Compound & Theory & Remark & Electron injection barrier [eV] \\
\hline
α-Ga2O3(0001) covered by WSi2 & ML-r²SCAN with HSE06 band edges & this method failed a lab check & 0.61 \\
Cd2SeTe(001) covered by Ti2Ga3 & ML-r²SCAN with HSE06 band edges & this method failed a lab check & -0.03 \\
AlGaN2(0001) covered by Mg2Er & ML-r²SCAN with HSE06 band edges & this method failed a lab check; 4f levels left out & 1.08 \\
PtSn on AlGaAs2(110) & ML-r²SCAN with HSE06 band edges & this method failed a lab check & 1.02 \\